# A fitted model's guesses for materials that may not exist (not calculations)

We ran ML-r²SCAN+rVV10 on a VB$_{2}$ (10-12) [P6/mmm]/TaN (100) [Fm-3m] junction and found that its contact potential is 0.9 eV. When a NbSe$_{2}$ (0001) [P6$_{3}$/mmc]/V$_{2}$AlC (0001) [P6$_{3}$/mmc] junction is calculated with ML-r²SCAN+rVV10, the contact potential is 0.9 eV. We ran ML-r²SCAN+rVV10 on a Ta$_{6}$S (001) [C2/c]/NiSi (001) [Pnma] junction and found that its contact potential is -0.8 eV. When R-3m MoB2(10-11) on I4/mmm VNi3(112) is calculated with ML-r²SCAN+rVV10, the contact potential is -0.4 eV. We ran ML-r²SCAN+rVV10 on a Li (110) [Im-3m]/NbAs (001) [I4$_{1}$md] junction and found that its contact potential is -0.9 eV. We ran ML-r²SCAN+rVV10 on a VP (10-10) [P6$_{3}$/mmc]/W (111) [Im-3m] junction and found that its contact potential is 0.6 eV. When an IrSi (101) [Pnma]/PtSe$_{2}$ (0001) [P-3m1] junction is calculated with ML-r²SCAN+rVV10, the contact potential is 0.2 eV. We ran ML-r²SCAN+rVV10 on a ScRh$_{3}$ (100) [Pm-3m]/Ac (100) [Fm-3m] junction and found that its contact potential is 2.3 eV. When P4/nmm ZrSiS(001) on P21/m Pt6Si5(001) is calculated with ML-r²SCAN+rVV10, the contact potential is -0.3 eV. We ran ML-r²SCAN+rVV10 on a Na (100) [Im-3m]/TmAu (100) [Pm-3m] junction and found that its contact potential is -1.5 eV. When a WN (0001) [P-6m2]/Pt$_{2}$Si$_{3}$ (0001) [P6$_{3}$/mmc] junction is calculated with ML-r²SCAN+rVV10, the contact potential is 0.8 eV. When I41/amd Sn(101) on I-4 Ni3P(110) is calculated with ML-r²SCAN+rVV10, the contact potential is -0.6 eV. We ran ML-r²SCAN+rVV10 on I41/amd WB(001) on P63/mmc Ti3AlC2(0001) and found that its contact potential is -0.2 eV. We ran ML-r²SCAN+rVV10 on a PdCoO$_{2}$ (01-15) [R-3m]/CuAu (101) [P4/mmm] junction and found that its contact potential is -0.3 eV. We ran ML-r²SCAN+rVV10 on a Pd$_{2}$Si (10-10) [P-62m]/TaN (10-11) [P-62m] junction and found that its contact potential is 0.7 eV. We ran ML-r²SCAN+rVV10 on a CoSi$_{2}$ (111) [Fm-3m]/YB$_{2}$ (10-11) [P6/mmm] junction and found that its contact potential is 1.9 eV. When a Ni$_{3}$B (010) [Pnma]/ScSe (100) [Fm-3m] junction is calculated with ML-r²SCAN+rVV10, the contact potential is 1.6 eV. We ran ML-r²SCAN+rVV10 on a Pt$_{2}$Ge$_{3}$ (100) [Pnma]/Ag (111) [Fm-3m] junction and found that its contact potential is 0.2 eV. When a NbN (100) [Fm-3m]/Pd (100) [Fm-3m] junction is calculated with ML-r²SCAN+rVV10, the contact potential is -2.1 eV. We ran ML-r²SCAN+rVV10 on an Y$_{4}$C$_{5}$ (100) [Pbam]/LaRu$_{2}$ (100) [Fd-3m] junction and found that its contact potential is -0.2 eV. When a CuAl (001) [C2/m]/ZrRu (110) [Pm-3m] junction is calculated with ML-r²SCAN+rVV10, the contact potential is 0.1 eV. We ran ML-r²SCAN+rVV10 on a Ti (0001) [P6$_{3}$/mmc]/TiAl (101) [P4/mmm] junction and found that its contact potential is 0.3 eV. When R-3m Y2C(0001) on P-6m2 ZrTe(10-11) is calculated with ML-r²SCAN+rVV10, the contact potential is 0.5 eV. We ran ML-r²SCAN+rVV10 on an IrGe (101) [Pnma]/Au (111) [Fm-3m] junction and found that its contact potential is -0.3 eV. We ran ML-r²SCAN+rVV10 on Fm-3m GdSb(100) on Pm-3m LaZn(111) and found that its contact potential is 0.8 eV. When a Fe (110) [Im-3m]/TmIn$_{3}$ (111) [Pm-3m] junction is calculated with ML-r²SCAN+rVV10, the contact potential is 0.8 eV. When a Mg (0001) [P6$_{3}$/mmc]/NdGa$_{2}$ (0001) [P6/mmm] junction is calculated with ML-r²SCAN+rVV10, the contact potential is -0.5 eV. When a PrMg (100) [Pm-3m]/Mo (100) [Im-3m] junction is calculated with ML-r²SCAN+rVV10, the contact potential is -1.3 eV. We ran ML-r²SCAN+rVV10 on P42/mnm RuO2(100) on Fd-3m YIr2(110) and found that its contact potential is 2.0 eV. When a C (0001) [P6$_{3}$/mmc]/YNi$_{2}$ (110) [Fd-3m] junction, fit 4 is calculated with ML-r²SCAN+rVV10, the contact potential is 0.7 eV. When P-62m Pd2Si(0001) on Fm-3m TaN(100) is calculated with ML-r²SCAN+rVV10, the contact potential is 1.5 eV. When Cmce Ga(100) on C2/m TiO(20-1) is calculated with ML-r²SCAN+rVV10, the contact potential is 1.6 eV.